# Output of a DFT surrogate for real and hypothetical materials (not first-principles results)

When AlRh3Mn2 (#164) is calculated with ML-r²SCAN, the Poisson's ratio is 0.28.

We ran ML-r²SCAN on SrTiZr (#189) and found that its Poisson's ratio is 0.29.

When In2Hf6P (#225) is calculated with ML-r²SCAN, the Poisson's ratio is 0.33.

We ran ML-r²SCAN on La3RhZn2 (P4/mmm) and found that its Poisson's ratio is 0.36.

When Pb2Sr6O (#10) is calculated with ML-r²SCAN, the Poisson's ratio is 0.22.

We ran ML-r²SCAN on Cu10In2Zn3Ge (#139) and found that its Poisson's ratio is 0.36.

When AgMg2Y2 (#15) is calculated with ML-r²SCAN, the Poisson's ratio is 0.33.

When CuTi3Sc4 (#123) is calculated with ML-r²SCAN, the Poisson's ratio is 0.28.